Estimates for ideal, clean interfaces

At the ML-predicted r2SCAN+rVV10 level, orthorhombic Cu3Sn(001) on top of hexagonal BeO(10-10) (remark: this method failed a lab check: work of separation) shows a work of separation of 0.77 J m-2. According to ML-predicted r2SCAN+rVV10, hexagonal SrPd5(10-10) on top of tetragonal CuAu(110) has a work of separation of 2.92 J m-2. According to ML-predicted r2SCAN+rVV10, cubic YSe(100) on top of tetragonal W2B(211) has a work of separation of 2.28 J m-2. According to ML-predicted r2SCAN+rVV10, Ce(111) bonded to NbC(110) (remark: this method has passed no lab check, and failed one on pairs that react) has a work of separation of 4.13 J m-2. According to ML-predicted r2SCAN+rVV10, Fm-3m Ni(110) on C2/m TaSb2(10-1) has a work of separation of 2.45 J m-2. At the ML-predicted r2SCAN+rVV10 level, fcc Cu(110) on top of rhombohedral KSmS2(10-14) (remark: this method failed a lab check: work of separation) shows a work of separation of 1.09 J m-2. According to ML-predicted r2SCAN+rVV10, hexagonal NbAu2(10-10) on top of tetragonal CuAl2(101) has a work of separation of 3.56 J m-2. According to ML-predicted r2SCAN+rVV10, trigonal TiSe2(0001) on top of cubic RuAl(110) has a work of separation of 1.59 J m-2. At the ML-predicted r2SCAN+rVV10 level, cubic PbS(110) on top of cubic antiperovskite Ca3PN(110) shows a work of separation of 1.02 J m-2. According to ML-predicted r2SCAN+rVV10, cubic Li2Te(111) on top of cubic C(111) has a work of separation of 0.96 J m-2. At the ML-predicted r2SCAN+rVV10 level, cubic Ge(100) on top of rhombohedral CuInO2(11-20) shows a work of separation of 1.26 J m-2. At the ML-predicted r2SCAN+rVV10 level, β-ZrMo2O8(20-1) on top of trigonal ZrSe2(0001) shows a work of separation of 0.21 J m-2. At the ML-predicted r2SCAN+rVV10 level, hexagonal PtSn(10-10) on top of orthorhombic perovskite BaTiO3(100) (remark: this method failed a lab check: work of separation) shows a work of separation of 0.97 J m-2. According to ML-predicted r2SCAN+rVV10, zircon-type YVO4(110) on top of t-ZrO2(001) has a work of separation of 1.33 J m-2. According to ML-predicted r2SCAN+rVV10, Cu3Au-type NbIr3(110) on top of hexagonal AuSn(10-11) has a work of separation of 3.51 J m-2. At the ML-predicted r2SCAN+rVV10 level, Pm-3n Nb3Te(110) on Fddd Sc2S3(001) (remark: this method failed a lab check: work of separation) shows a work of separation of 2 J m-2.